Machine-learning estimates, not calculations

crystal & symmetry & case & method & result \\
\hline
wurtzite GaN & P63mc & Be occupying one Ga site with an interstitial H atom as its nearest neighbour & ML-HSE06 & binding energy of the complex formed via Be_Ga(-1) + H_i(+1) → Be_Ga–H_i(0) 1.64 eV \\
wurtzite ZnO & - & interstitial Fe next to interstitial Ni & ML-HSE06 & binding energy (positive if they attract) (Fermi level at the conduction band's bottom) 0.3 eV \\
4H-SiC & - & C vacancy beside Si substituting for C & ML-estimated HSE06 & binding energy (positive if they attract) (Si_C(0) + v_C(-1) → Si_C–v_C(-1)) 1.37 eV \\
alpha-SnO & P4/nmm & nearest-neighbour configuration of one Li atom in place of a host Sn atom and a vacancy left by a missing O atom & ML-estimated HSE06 & pair binding energy at total charge -1 0.03 eV \\
silicon & - & nearest-neighbour pair of the Na_i defect and Si at an interstitial site & estimated HSE06 & binding energy (positive if they attract) (Na_i(+1) + Si_i(+2) → Na_i–Si_i(+3)) -0.43 eV \\
2H-WS2 & P63/mmc & V_S-Be_i pair & surrogate HSE06 & binding energy (positive if they attract) (v_S(0) + Be_i(+1) → v_S–Be_i(+1)) 1.72 eV \\
α-quartz SiO2 & P3221 & Si monovacancy as a nearest neighbour of a single K atom replacing Si & estimated HSE06 & neutral-state association energy 5.04 eV \\
monoclinic ZrO2 & - & zinc at a zirconium site beside antimony at a zirconium site & ML-HSE06 & complex binding energy, Sb_Zr(+1) + Zn_Zr(-1) → Sb_Zr–Zn_Zr(0) 0.46 eV \\
sapphire (aluminum oxide) & - & defect pair of a vanadium interstitial and a vacant Al site & surrogate HSE06 hybrid DFT & association energy ((Vac_Al–vanadium_i)^-1 from Vac_Al^-3 + vanadium_i^+2, energy cost of separating the pair) 4.05 eV \\
zinc-blende GaAs & - & Sn_Ga-Li_i pair & surrogate HSE06 & association energy for Sn_Ga(+1) + Li_i(+1) + 2 e⁻ → Sn_Ga–Li_i(0) -0.05 eV \\
cubic In2O3 & - & Nb-on-In substitution directly beside the Sr_In substitutional defect & ML-HSE06 & association energy for Nb_In(+2) + Sr_In(-1) → Nb_In–Sr_In(+1) 1 eV \\
zinc-blende SiGe & - & Ga_Ge substitutional defect in the first coordination shell of As at a site normally held by Ge, an ordered alloy & ML-estimated HSE06 & pair binding energy for a Fermi level at the valence band's top 0.34 eV \\
w-AlN & - & complex of P on the N site and a Sn_Al substitution & ML-estimated HSE06 & binding energy (Fermi level at mid-gap) 0.29 eV \\
bulk hexagonal BN & - & In substituting for B immediately neighbouring Na on the B sublattice & surrogate HSE06 & equilibrium binding energy at mid-gap 0.97 eV \\
rutile GeO2 & - & Fe at a site normally held by Ge in the first coordination shell of W occupying one Ge site & estimated HSE06 & fixed-charge binding energy for Fe_Ge(0) + W_Ge(+2) → Fe_Ge–W_Ge(+2) 0.35 eV \\
cubic ZnSe & - & Li_Zn-Ta_Zn pair & surrogate HSE06 & binding energy (positive if they attract) (between neutral defects) 2.68 eV \\